At the ML-GGA-PBEsol level, orthorhombic InFe₆Te₄S₈ in No. 59 shows an elastic modulus of 89 GPa.
According to ML-r²SCAN, trigonal KZr₂Au₂Bi₃ in No. 164 has an elastic modulus of 45.0 GPa.
According to ML-r2SCAN+rVV10, tetragonal Mg₂IrAg in No. 123 has an elastic modulus of 129 GPa.
According to ML-r²SCAN, tetragonal GePdIr₃ in No. 107 has an elastic modulus of 288 GPa.
According to ML-r²SCAN, hexagonal Hf₆NbSi₂ in No. 189 has an elastic modulus of 159 GPa.
According to ML-r²SCAN, orthorhombic Rb₃Al₂(PSe₄)₃ in No. 36 has an elastic modulus of 15.5 GPa.
According to ML-r²SCAN, NiGaGe2 in Pmc21 has an elastic modulus of 138 GPa.
At the ML-r²SCAN level, hexagonal MgPdP in No. 189 shows an elastic modulus of 97 GPa.